cubic sodium bromide (100) on a rhombohedral rhodium trifluoride (0001) substrate | ML-r2SCAN+rVV10 with HSE06 band edges | VBM of the film relative to the substrate -0.3 eV
tetragonal barium hydride bromide (001) on a trigonal hafnium diselenide (0001) substrate | ML-r2SCAN+rVV10 with HSE06 band edges | VBM of the film relative to the substrate -0.5 eV
cubic lead sulfide (100) on a rhombohedral sodium yttrium sulfide (10$\bar{1}$4) substrate | ML-r2SCAN+rVV10 with HSE06 band edges | VBM of the film relative to the substrate 1.5 eV
cubic sodium bromide (100) on a cubic strontium telluride (100) substrate | ML-r2SCAN+rVV10 with HSE06 band edges | VBM of the film relative to the substrate -2.6 eV
Pnma PbCl2(001) on I4/mmm SnF4(001) | ML-r2SCAN+rVV10 with HSE06 band edges | VBM of the film relative to the substrate 4.5 eV
I-42d ZnGeP2(110) on I4/mmm RbAgO(110) | ML-r2SCAN+rVV10 with HSE06 band edges | VBM of the film relative to the substrate 0.5 eV
P213 RuGe(110) on P63/mmc MoTe2(0001) | ML-r2SCAN+rVV10 with HSE06 band edges | VBM of the film relative to the substrate 0.5 eV
tetragonal bismuth oxyiodide (001) on a cubic rubidium sulfide (110) substrate | ML-r2SCAN+rVV10 with HSE06 band edges | VBM of the film relative to the substrate -1.9 eV